At the ML-GGA-PBEsol level, Ru2TiC3 in #164 shows a bulk resistivity at room temperature of 30.0 μΩ-cm.

At the ML-r²SCAN level, the NaCoH3(100) surface in #221 shows a meta-GGA (r2SCAN) adsorption energy for *F of -1.56 eV.

At the ML-r2SCAN+rVV10 with HSE06 band edges level, In(101)/MgGa2O4(001) shows an E_c − E_F at the interface of 1.15 eV.

According to ML-HSE, a V(Si) center in CdHgSi2P4 in #82 (remark: further charges may be stable) has a (0/-) charge transition level above the VBM of 1.63 eV.

At the ML-r2SCAN+rVV10 with HSE06 band edges level, Pnnm CuSe2(010) on a R-3m Sb2Te3(0001) substrate (remark: this method failed a lab check) shows an E_c − E_F at the interface of 0.22 eV.

At the ML-r2SCAN with HSE06 band edges level, a Ga(Sc) center in Ga2ScN3 in #65 (at the chemical potential limit most favorable to the defect) (remark: further charges may be stable) shows a midgap formation energy of 0.15 eV.

According to ML-DFT-LDA, a V(C)^{×} center in Al2YC in #194 (C-rich growth conditions) has a defect formation enthalpy ΔH_f of 1.97 eV.

According to ML-r2SCAN+rVV10, the CaInGaTe4(100) surface in #82 has an ionization energy of 5.78 eV.

At the ML-r²SCAN level, CrTi15O6N18 in #2 shows an incompressibility of 222 GPa.

According to ML-HSE, K2PbUTe4 in #10 has an estimated band gap of 1.54 eV.

At the ML-r2SCAN with HSE06 band edges level, c-BN(110) contacted by MgCu2 (remark: this method failed a lab check) shows an E_c − E_F at the interface of 2.32 eV.

At the ML-r²SCAN level, Ba3HfZr2O9 in Ccc2 (remark: without LO-TO splitting) shows a highest phonon wavenumber at q = 0 (without LO–TO splitting) of 797 cm-1.

At the ML-r²SCAN level, a V(O)^{×} center in CeThO4 in #227 (O-rich growth conditions) shows a defect formation enthalpy ΔH_f of 4.34 eV.

At the ML-r²SCAN level, Ba2V2O7 in #15 shows a static dielectric constant ε_0 of 9.1.

According to ML-r2SCAN+rVV10, Zn(0001)/Sc2Si2O7(110) (remark: this method failed a lab check) has an ideal work of separation (W_sep) of 0.46 J m⁻².

At the ML-r²SCAN level, the interface between Bi3Pt and a-SiO2 (remark: a learned potential made the glass; this method failed a lab check) shows an EWF of 3.97 eV.

According to ML-GGA-PBEsol, Ni5SiB in P4/nbm has a bulk resistivity at room temperature of 16.7 μΩ-cm.

According to ML-r²SCAN, YRh5P2 in #71 has a bulk resistivity at room temperature of 31.6 μΩ-cm.

According to ML-r²SCAN, RuTa on amorphous ZrO2 with 4.5 O/nm² between them (remark: a learned potential made the glass) has a work of separation with slabs frozen at the interface geometry of 3.53 J m⁻².

At the ML-HSE level, the RbNaO(101) surface in #62 (from the bulk band edges) shows an ionization energy of 2.69 eV.

At the ML-HSE level, the (001) surface of BaCr2O4 in Pmmn (from the bulk band edges) shows an ionization energy of 4.55 eV.

At the ML-r2SCAN with HSE06 band edges level, F on O's site in BaSb2O6 in P-31m (in the growth that favours it most) (remark: further charges may be stable) shows a midgap formation energy of 0.03 eV.

At the ML-r²SCAN level, Cu2CdGeSeS3 in Cm shows an incompressibility of 74 GPa.

According to ML-HSE, amorphous Si87Y8Al5 oxynitride with 23% N (remark: a learned potential made the glass) has an estimated band gap E_g including band-tail states of 4.76 eV.